Estimates for ideal, clean interfaces

film of titanium nitride (001) on TiAl-terminated antiperovskite-type Ti3AlN(111) by surrogate r2SCAN+rVV10 (remark: this method has passed no lab check, and failed one on pairs that react) → interfacial work of separation 2.7 J m⁻²
YIr2(100) [Fd-3m] on magnesium germanium nitride (010) [Pna2_1] by surrogate r2SCAN+rVV10 (remark: this method failed a lab check: work of separation) → interfacial work of separation 2.7 J m⁻²
nickel(110) [Fm-3m] on zirconia(100) [P4_2/nmc] by surrogate r2SCAN+rVV10 (remark: this method failed a lab check: work of separation) → interfacial work of separation 1.7 J m⁻²
copper(II) sulfide (0001) [P6_3/mmc] on Zr3Al3C5(0001) [P6_3/mmc] by surrogate r2SCAN+rVV10 → interfacial work of separation 2.4 J m⁻²